Estimates for ideal, clean interfaces

estimated r2SCAN+rVV10 gives an Al (111) [Fm$\bar{3}$m]/ErMg (111) [Pm$\bar{3}$m] junction an interface separation energy of 2.33 J m⁻².
estimated r2SCAN+rVV10 gives Ba (110) on top of TiO2-terminated SrTiO$_3$ (001) (cubic perovskite structure) (remark: this method failed a lab check: a work of adhesion's change between two substrates) a work of interfacial separation per unit area of 2.01 J m⁻².
estimated r2SCAN+rVV10 gives Fm-3m MnO(100) on Pca21 PtGeSe(010) an interface separation energy of 0.76 J m⁻².
estimated r2SCAN+rVV10 predicts that a TiB$_2$ (10$\bar{1}$1) [P6/mmm]/TaNi$_3$ (001) [Pmmn] junction has an interface separation energy of 4.62 J m⁻².
estimated r2SCAN+rVV10 gives Ru (0001) on top of Mo$_2$C (101) (ζ-Fe2N structure) (remark: this method has passed no lab check, and failed one on pairs that react) a work of interfacial separation per unit area of 4.56 J m⁻².
estimated r2SCAN+rVV10 gives P63/mmc MnBi(10-10) on P-62m Pd2Si(11-21) an interface separation energy of 1.68 J m⁻².
estimated r2SCAN+rVV10 predicts that a Ta (100) [Im$\bar{3}$m]/AuSn (10$\bar{1}$1) [P6$_3$/mmc] junction has an interface separation energy of 3.5 J m⁻².
estimated r2SCAN+rVV10 gives a Ti (0001) [P6$_3$/mmc]/LaZn$_5$ (0001) [P6/mmm] junction an interface separation energy of 3.64 J m⁻².
estimated r2SCAN+rVV10 predicts that a NiSb$_2$ (101) [Pnnm]/K (110) [Im$\bar{3}$m] junction has an interface separation energy of 1.09 J m⁻².
estimated r2SCAN+rVV10 gives a TiSi$_2$ (001) [Fddd]/YCuS$_2$ (100) [Pnma] junction (remark: this method failed a lab check: work of separation) an interface separation energy of 1.01 J m⁻².
estimated r2SCAN+rVV10 predicts that a Fe$_3$Al$_2$Si$_4$ (021) [Cmcm]/KLaO$_2$ (10$\bar{1}$4) [R$\bar{3}$m] junction (remark: this method failed a lab check: work of separation) has an interface separation energy of 1.3 J m⁻².
estimated r2SCAN+rVV10 predicts that a ThP (100) [Fm$\bar{3}$m]/Ge$_4$As$_2$Te$_7$ (0001) [R$\bar{3}$m] junction (remark: this method failed a lab check: work of separation) has an interface separation energy of 0.9 J m⁻².
estimated r2SCAN+rVV10 gives a Mo (110) [Im$\bar{3}$m]/Cs$_2$Se$_3$ (110) [Cmc2$_1$] junction (remark: this method failed a lab check: work of separation) an interface separation energy of 1.76 J m⁻².
estimated r2SCAN+rVV10 gives an Ac (100) [Fm$\bar{3}$m]/CaZrO$_3$ (001) [Pnma] junction (remark: this method failed a lab check: work of separation) an interface separation energy of 1.25 J m⁻².
estimated r2SCAN+rVV10 predicts that a Cr$_3$C$_2$ (001) [Pnma]/Cu$_3$NbSe$_4$ (100) [P$\bar{4}$3m] junction (remark: this method failed a lab check: work of separation) has an interface separation energy of 1.81 J m⁻².
estimated r2SCAN+rVV10 predicts that a TmN (100) [Fm$\bar{3}$m]/AgCl (100) [Fm$\bar{3}$m] junction has an interface separation energy of 0.92 J m⁻².